Machine-learning estimates, not calculations

crystal	method	remark	result
ScNi$_2$(110) [Fd$\bar{3}$m] on a technetium(0001) [P6$_3$/mmc] substrate	estimated r²SCAN+rVV10	-	ideal work of separation (W$_{sep}$) 4.49 J/m2
ruthenium aluminide (110) [Pm$\bar{3}$m] on a Nb$_2$Se(001) [C2/m] substrate	estimated r²SCAN+rVV10	-	ideal work of separation (W$_{sep}$) 2.14 J/m2
titanium digermanide (111) [Fddd] on a chromium monoboride (111) [Cmcm] substrate	estimated r²SCAN+rVV10	-	ideal work of separation (W$_{sep}$) 2.73 J/m2
lanthanum hexaboride (111) [Pm$\bar{3}$m] on an erbium oxyselenide (0001) [P$\bar{3}$m1] substrate	estimated r²SCAN+rVV10	this method failed a lab check: work of separation	ideal work of separation (W$_{sep}$) 1.16 J/m2
Nb$_2$B$_3$(010) [Cmcm] on a CoGa$_3$(100) [P4$_2$/mnm] substrate	estimated r²SCAN+rVV10	-	ideal work of separation (W$_{sep}$) 3.74 J/m2
Ta$_2$AlC(0001) [P6$_3$/mmc] on a zirconia(001) [P4$_2$/nmc] substrate	estimated r²SCAN+rVV10	this method failed a lab check: work of separation	ideal work of separation (W$_{sep}$) 2.79 J/m2
cadmium bromide (0001) [P6$_3$mc] on a KInTe$_2$(110) [I4/mcm] substrate	estimated r²SCAN+rVV10	-	ideal work of separation (W$_{sep}$) 0.19 J/m2
F-43m BP(110) on Cmc21 Sr2Nb2O7(010)	estimated r²SCAN+rVV10	-	ideal work of separation (W$_{sep}$) 0.44 J/m2
molybdenum(110) [Im$\bar{3}$m] on a lutetium phosphate (110) [I4$_1$/amd] substrate	estimated r²SCAN+rVV10	this method failed a lab check: work of separation	ideal work of separation (W$_{sep}$) 1.41 J/m2
cobalt(10$\bar{1}$0) [P6$_3$/mmc] on a cobalt distannide (100) [I4/mcm] substrate	estimated r²SCAN+rVV10	-	ideal work of separation (W$_{sep}$) 2.54 J/m2
A-type sesquioxide-structured lanthanum oxide (0001)–copper(111) interface	estimated r²SCAN+rVV10	this method failed a lab check: a work of adhesion's change between two substrates	separation work 0.91 J/m2
MnP-structured palladium monosilicide (111)–osmium(0001) interface	estimated r²SCAN+rVV10	this method has passed no lab check, and failed one on pairs that react	separation work 3.95 J/m2
hafnium oxide (110) [Fm$\bar{3}$m] on a silica(100) [P4$_1$2$_1$2] substrate	estimated r²SCAN+rVV10	-	ideal work of separation (W$_{sep}$) 2.96 J/m2
YB-terminated aluminium diboride-structured yttrium diboride (11$\bar{2}$1)–potassium(110) interface	estimated r²SCAN+rVV10	this method has passed no lab check, and failed one on pairs that react	separation work 0.87 J/m2
Pt$_3$Si(110) [C2/m] on a SrSi$_6$N$_8$(010) [Imm2] substrate	estimated r²SCAN+rVV10	this method failed a lab check: work of separation	ideal work of separation (W$_{sep}$) 2.57 J/m2
HgIn(10$\bar{1}$4) [R$\bar{3}$m] on a CuMnAs(100) [P4/nmm] substrate	estimated r²SCAN+rVV10	-	ideal work of separation (W$_{sep}$) 1.63 J/m2